Estimates, from a fitted model

# ML-estimated lattice parameter c [Å]; ML-estimated heat of formation [eV/atom]; ML-estimated volume per atom [Å³]; ML-estimated bulk modulus [GPa]
Rb₂SrV₄O₁₂ [P4/mmm] | 6.5 -2.56 17.6 44
BaNaH₃Ni [P6₃/mmc] | 6.7 -0.38 15.1 32
LaO₀.₂₆F₀.₇₄BiSe₂ [P4/nmm] | 15.5 -1.94 25 59
CaZn10.4Cd0.6 [I41/amd] | 9.8 -0.16 16.5 73
La₂Ni₂Sn [P4/mbm] | 3.60 -0.54 23 67
Sr₃Tm₄Se₉ [R3] | 19.3 -2.20 28 52
Cu₀.₅₈Bi₀.₀₀₂₄In₀.₁₁₇₆Sn₀.₃ [P6₃/mmc] | 11.9 -0.05 16.8 90
PrZnPt [P6/mmm] | 4.24 -0.87 21 90
Gd₃FeInS₇ [P6₃] | 6.1 -1.70 22 66
Si4CePt8Cu [I4/mcm] | 9.1 -0.79 15.6 190
Eu₀.₉₅Ca₀.₀₅Cr₂As₂ [I4/mmm] | 12.5 -0.66 19.3 62
LiBr₀.₃₇F₀.₆₃ [P6₃mc] | 7.8 -2.67 13.3 46
Ca₀.₀₂Li₀.₉₈ZnO [I4/mmm] | 7.9 -1.64 11.4 76
DyPt₂Ga [P6₃/mmc] | 8.3 -1.02 18.3 140
BaFe₂As₀.₉P₁.₁ [I4/mmm] | 12.6 -0.77 19.1 76
Xe₀.₇Tb₀.₃ [P6₃/mmc] | 13.1 -0.64 47 10
Eu₂SbO₂ [I4/mmm] | 14.0 -2.61 22 51
Na₇SbO₆ [R3] | 10.3 -1.74 13.2 61
W₂Si₀.₄Ga₀.₆ [I4/mcm] | 6.2 -0.08 14.8 270
K5CuP2 [P63/mmc] | 17.5 -0.40 31 21
YSCl [P4/nmm] | 13.7 -2.51 26 38
BaEuCoO₄ [I4/mmm] | 10.9 -2.64 14.1 110
Sm₇H₁₂Br₂ [P6̄] | 5.8 -0.95 14.8 61
Ca₂AsBr [R3̄m] | 23.3 -1.81 28 36